Output of a DFT surrogate for possibly hypothetical materials (not simulated directly)

We ran ML-r2SCAN+rVV10 on thallium (0001) in contact with platinum silicide (210) (MnP structure) (remark: this method failed a lab check) and found that its work of separation is 1.43 J/m². We ran ML-r2SCAN+rVV10 on iron (110) in contact with yttrium disilicate (110) (thortveitite structure) (remark: this method failed a lab check) and found that its work of separation is 1.27 J/m². We ran ML-r2SCAN+rVV10 on W(110) on TaN-ended Ta2N(−12−11) (ε-Fe2N structure) (remark: this method failed a lab check) and found that its work of separation is 4.94 J/m². When Al(111) on WO2(100) (tugarinovite structure) is calculated with ML-r2SCAN+rVV10 (remark: this method failed a lab check), the work of separation is 1.75 J/m². When ruthenium aluminide (110) in contact with Sn-terminated titanium tin carbide (0001) (211 MAX structure) is calculated with ML-r2SCAN+rVV10 (remark: this method failed a lab check), the work of separation is 3.11 J/m². When nickel monoaluminide (110) in contact with diplatinum silicide (100) (ThH2 structure) is calculated with ML-r2SCAN+rVV10 (remark: this method failed a lab check), the work of separation is 3.19 J/m². We ran ML-r2SCAN+rVV10 on gold (111) in contact with titanium disilicide (010) (C54 structure) (remark: this method failed a lab check) and found that its work of separation is 2.61 J/m². When Sn(100) on PtSi(011) (MnP structure) is calculated with ML-r2SCAN+rVV10 (remark: this method failed a lab check), the work of separation is 1.50 J/m². When nickel (111) in contact with B-terminated vanadium diboride (0001) (aluminium diboride structure) is calculated with ML-r2SCAN+rVV10 (remark: this method failed a lab check), the work of separation is 4.63 J/m². We ran ML-r2SCAN+rVV10 on Bi(0001) on MgWO4(010) (wolframite structure) (remark: this method failed a lab check) and found that its work of separation is 0.30 J/m². We ran ML-r2SCAN+rVV10 on potassium (110) in contact with hafnium oxide (101) (tetragonal zirconia structure) (remark: this method failed a lab check) and found that its work of separation is 0.39 J/m². When nickel (001) in contact with titanium disilicide (001) (C49 structure) is calculated with ML-r2SCAN+rVV10 (remark: this method failed a lab check), the work of separation is 4.65 J/m².